# Estimates from a network trained on simulations for materials that may not exist (not first-principles results)

Crystal & Symmetry & System & Method & Remark & Result \\
\hline
TiN(110)/ML WSi2N4 contact & - & - & ML-r2SCAN+rVV10 & - & unrelaxed W_sep 0.7 J/m² \\
interface of Al0.5In0.5As with In0.625Al0.1875Ga0.1875As0.875Sb0.125 on InP(001) & - & - & ML-HSE06 with spin–orbit coupling & this method failed a lab check & conduction band step from In0.5Al0.5As to In0.625Al0.1875Ga0.1875As0.875Sb0.125 -0.4 eV \\
Ti2AlC/Si(110) & - & - & ML-DFT (r2SCAN) & - & interfacial energy -0.4 J/m² \\
Re(0001)–Ti2N(111) (anti-rutile structure) interface & - & - & ML-r2SCAN+rVV10 & this method failed a lab check & ideal work of separation (W_sep) 3.9 J/m² \\
TiGaTe & P4/nmm & - & ML-DFT (r2SCAN) & - & shear modulus G 52 GPa \\
PbTl4UBr16 & Pna21 & - & ML-r2SCAN+rVV10 & - & predicted band gap 0.9 eV \\
Fm-3m ZrN(100) on Fm-3m CaF2(111), fit 3 & - & - & ML-r2SCAN+rVV10 with HSE06 band edges & this method failed a lab check & electron barrier height 1.5 eV \\
VRb3O3S & P21/m & - & ML-DFT (r2SCAN) & - & electronic dielectric constant 2.9 \\
ThIrH & P-6m2 & (0001) surface & ML-DFT-PBEsol & - & γ_surf 1.2 J/m² \\
InCaF6 & C2/m & (010) surface plane, from the bulk band edges & ML-r2SCAN+U & - & valence band maximum below the vacuum level 9.3 eV \\
Ni0.67Zr0.33 glass & - & - & ML-DFT (r2SCAN) & a learned potential made the glass & mass density 8.1 g/cm3 \\
Ga3Ca3N5 & C2 & - & ML-DFT (r2SCAN) & - & bulk modulus B_0 109 GPa \\
Cu2ZnNiSe4 & I-42m & - & ML-r2SCAN+rVV10 & - & predicted band gap 0.0 eV \\
GaMn2O4 & C2/m & - & ML-DFT (r2SCAN) & - & ΔE_f -2.0 eV atom⁻¹ \\
Y2O2S & P-3m1 & at T = 300 K & ML-DFT (r2SCAN) & - & k_L (no isotope scattering) 17 W m-1 K-1 \\
MgB2/Ge(110) & - & - & ML-r2SCAN with HSE06 band edges & this method failed a lab check & electron barrier height 0.5 eV \\